Predictions of a model fitted to DFT for real and hypothetical materials.

ML-r²SCAN run on intermetallic ScRhGa4 in Cmcm finished: room-temperature resistivity = 29.4 micro-ohm cm
ML-r²SCAN run on rhodium gallium boride (RhGaB) in Fdd2 finished: room-temperature resistivity = 56 micro-ohm cm
ML-r²SCAN run on yttrium carbide (YC8) in P6/mmm finished: room-temperature resistivity = 12.4 micro-ohm cm
ML-r²SCAN run on Co4TiHo2Ge2H10 in Pmm2 finished: room-temperature resistivity = 51 micro-ohm cm
ML-r²SCAN run on CuP2 in C2/m finished: room-temperature resistivity = 30.1 micro-ohm cm
ML-r²SCAN run on scandium titanium nitride (ScTi4N4) in P-3m1 finished: room-temperature resistivity = 40.6 micro-ohm cm
ML-r²SCAN run on Hf3Si2C2 in R-3m finished: room-temperature resistivity = 20.8 micro-ohm cm
ML-r²SCAN run on intermetallic Zr3Cu4Zn2 in P-3m1 finished: room-temperature resistivity = 74 micro-ohm cm
ML-r²SCAN run on CdB in P-3m1 finished: room-temperature resistivity = 6.7 micro-ohm cm
ML-r²SCAN run on MnSbSe in P213 finished: room-temperature resistivity = 66 micro-ohm cm
ML-GGA-PBEsol run on iron cobalt boride (FeCo3B4) in Pmn21 finished: room-temperature resistivity = 41.1 micro-ohm cm
ML-GGA-PBEsol run on Pt2IrNi5Ga6Al2 in P2/m finished: room-temperature resistivity = 15.0 micro-ohm cm
ML-r²SCAN run on Y3S4 in Fd-3m finished: room-temperature resistivity = 59 micro-ohm cm
ML-r²SCAN run on SiAsTe3 in R3m finished: room-temperature resistivity = 58 micro-ohm cm
ML-GGA-PBEsol run on lanthanum cobalt carbide (La6Co2C) in C2/m finished: room-temperature resistivity = 118 micro-ohm cm
ML-GGA-PBEsol run on hafnium bismuth telluride (Hf4Bi3Te) in P-6m2 finished: room-temperature resistivity = 49 micro-ohm cm
ML-r²SCAN run on intermetallic Mn2Ru in Cmcm finished: room-temperature resistivity = 38.9 micro-ohm cm
ML-r²SCAN run on manganese zinc carbide (Mn3ZnC2) in P63/mmc finished: room-temperature resistivity = 50 micro-ohm cm
ML-r²SCAN run on intermetallic Sc2Cd3Ir3 in Pmmm finished: room-temperature resistivity = 13.0 micro-ohm cm
ML-PBEsol+SOC run on intermetallic WAg3 in Pm-3m finished: room-temperature resistivity = 10.5 micro-ohm cm
ML-r²SCAN run on intermetallic TaAuBe in Cmcm finished: room-temperature resistivity = 21.4 micro-ohm cm
ML-GGA-PBEsol run on Ba2Al3TcGe2Ru in P-62m finished: room-temperature resistivity = 78 micro-ohm cm
ML-r²SCAN run on intermetallic Sr2Ga8Pt3Au3 in R-3m finished: room-temperature resistivity = 31.4 micro-ohm cm
ML-r²SCAN run on CaCu9Au4 in I4/mcm finished: room-temperature resistivity = 8.2 micro-ohm cm
ML-r²SCAN run on samarium cobalt germanide (Sm3Co2Ge4) in C2/m finished: room-temperature resistivity = 80 micro-ohm cm
ML-r²SCAN run on AuGa5 in P-1 finished: room-temperature resistivity = 20.4 micro-ohm cm
ML-GGA-PBEsol run on Sr2Sc2SiIrAu4 in P2/m finished: room-temperature resistivity = 47 micro-ohm cm
ML-r²SCAN run on scandium hafnium boride (Sc5Hf3B8) in R-3m finished: room-temperature resistivity = 33.7 micro-ohm cm
ML-PBEsol+SOC run on intermetallic TaTi3 in P-6m2 finished: room-temperature resistivity = 61 micro-ohm cm
ML-r²SCAN run on zirconium aluminum nitride (Zr3AlN) in Cmcm finished: room-temperature resistivity = 32.0 micro-ohm cm
ML-r²SCAN run on TaAl2Ni in C2/m finished: room-temperature resistivity = 24.8 micro-ohm cm
ML-GGA-PBEsol run on samarium nickel silicide (SmNi2Si2) in I4/mmm finished: room-temperature resistivity = 16.3 micro-ohm cm